Surrogate-model predictions

We ran surrogate r²SCAN+rVV10 on Pnma Ir2Si(010) on Pm-3m LuMg(100) and found that its ideal work of separation (W_sep) is 4.39 J m⁻².
We ran surrogate r²SCAN+rVV10 on Fm-3m BaSe(100) on R-3c GaBO3(10-11) and found that its ideal work of separation (W_sep) is 1.09 J m⁻².
When F-43m AlSb(110) on Pnma ThSe2(101) is calculated with surrogate r²SCAN+rVV10, the ideal work of separation (W_sep) is 0.72 J m⁻².
When Cmcm YGe(010) on Pm-3m TiTc(110) is calculated with surrogate r²SCAN+rVV10, the ideal work of separation (W_sep) is 3.35 J m⁻².
We ran surrogate r²SCAN+rVV10 on Fm-3m Al(111) on F-43m GaP(111)B (remark: this method failed a lab check: work of separation) and found that its ideal work of separation (W_sep) is 1.5 J m⁻².
We ran surrogate r²SCAN+rVV10 on P4/mmm MnPd(110) on P63mc MgTe(10-10) (remark: this method failed a lab check: work of separation) and found that its ideal work of separation (W_sep) is 1.21 J m⁻².
When Im-3m Ta(110) on R-3c AlF3(10-11) is calculated with surrogate r²SCAN+rVV10 (remark: this method failed a lab check: work of separation), the ideal work of separation (W_sep) is 1.18 J m⁻².
We ran surrogate r²SCAN+rVV10 on I4/mcm Ta2B(101) on I41md NbP(001) and found that its ideal work of separation (W_sep) is 4.61 J m⁻².
When P4/mbm YB4(100) on Im-3m V(100) is calculated with surrogate r²SCAN+rVV10, the ideal work of separation (W_sep) is 3.2 J m⁻².
When CuAu(101) on AlN(11−20) (wurtzite structure) is calculated with surrogate r²SCAN+rVV10 (remark: this method failed its lab check), the separation work is 1.75 J m⁻².
When P63/mmc Pt2B(10-10) on P-3m1 HfTe2(0001) is calculated with surrogate r²SCAN+rVV10, the ideal work of separation (W_sep) is 0.86 J m⁻².
When Fd-3m LaRu2(111) on Pbcm TlF(001) is calculated with surrogate r²SCAN+rVV10 (remark: this method failed a lab check: work of separation), the ideal work of separation (W_sep) is 1.71 J m⁻².
We ran surrogate r²SCAN+rVV10 on P-421c Pd4S(001) on P63/mmc Mg(10-10) and found that its ideal work of separation (W_sep) is 3.48 J m⁻².
When Fm-3m Ni(110) on Fm-3m SrF2(111) is calculated with surrogate r²SCAN+rVV10 (remark: this method failed a lab check: work of separation), the ideal work of separation (W_sep) is 0.88 J m⁻².
When P63/mmc AlTi4N3(0001) on R-3 MgTiO3(0001) is calculated with surrogate r²SCAN+rVV10 (remark: this method failed a lab check: work of separation), the ideal work of separation (W_sep) is 3 J m⁻².
We ran surrogate r²SCAN+rVV10 on P63/mmc Cd(0001) on Fm-3m K2Pt(110) (remark: this method failed a lab check: work of separation) and found that its ideal work of separation (W_sep) is 0.96 J m⁻².
When P-3m1 Ni2In3(01-11) on P63mc GaN(10-10) is calculated with surrogate r²SCAN+rVV10 (remark: this method failed a lab check: work of separation), the ideal work of separation (W_sep) is 1.54 J m⁻².
When Pm-3n V3Sb(100) on Fd-3m LaRh2(100) is calculated with surrogate r²SCAN+rVV10, the ideal work of separation (W_sep) is 3.87 J m⁻².
We ran surrogate r²SCAN+rVV10 on Pm-3m MgAu(111) on Fm-3m Li3Sb(111) (remark: this method failed a lab check: work of separation) and found that its ideal work of separation (W_sep) is 1.37 J m⁻².
When I4/mmm In(101) on R-3m RbLuO2(10-14) is calculated with surrogate r²SCAN+rVV10 (remark: this method failed a lab check: work of separation), the ideal work of separation (W_sep) is 0.61 J m⁻².
We ran surrogate r²SCAN+rVV10 on Pm-3m YMg(110) on Fd-3m La2Zr2O7(110) (remark: this method failed a lab check: work of separation) and found that its ideal work of separation (W_sep) is 1.24 J m⁻².
We ran surrogate r²SCAN+rVV10 on I41/amd ScPO4(110) on Fm-3m Li2O(111) and found that its ideal work of separation (W_sep) is 0.54 J m⁻².
We ran surrogate r²SCAN+rVV10 on Cmcm YGe3(010) on R-3m CaCN2(11-20) (remark: this method failed a lab check: work of separation) and found that its ideal work of separation (W_sep) is 0.92 J m⁻².
When P4/nmm AcOBr(001) on C2/m Ga2O3(100) is calculated with surrogate r²SCAN+rVV10, the ideal work of separation (W_sep) is 0.38 J m⁻².
We ran surrogate r²SCAN+rVV10 on P6/mmm BaAg5(11-21) on Fd-3m Ti2C(111) and found that its ideal work of separation (W_sep) is 2.69 J m⁻².
When Pm-3m NbO(100) on Fm-3m ThSe(100) is calculated with surrogate r²SCAN+rVV10, the ideal work of separation (W_sep) is 2.12 J m⁻².
When a Ni(111)/TiC(110) stack is calculated with surrogate r²SCAN+rVV10 (remark: this method has passed no lab check, and failed one on pairs that react), the separation work is 4.84 J m⁻².
We ran surrogate r²SCAN+rVV10 on P42/mnm GeO2(100) on P63/mmc GaS(0001) and found that its ideal work of separation (W_sep) is 0.21 J m⁻².
We ran surrogate r²SCAN+rVV10 on Fm-3m Pt(100) on Pnma BaCu2Se2(100) (remark: this method failed a lab check: work of separation) and found that its ideal work of separation (W_sep) is 2.64 J m⁻².
When Im-3m W(100) on R-3 Y6WO12(01-12) is calculated with surrogate r²SCAN+rVV10 (remark: this method failed a lab check: work of separation), the ideal work of separation (W_sep) is 2.34 J m⁻².
We ran surrogate r²SCAN+rVV10 on Pnnm PtGe2(010) on P42/nmc HgI2(001) (remark: this method failed a lab check: work of separation) and found that its ideal work of separation (W_sep) is 0.33 J m⁻².
We ran surrogate r²SCAN+rVV10 on R-3m Tl2O(0001) on Fm-3m RbI(100) and found that its ideal work of separation (W_sep) is 0.26 J m⁻².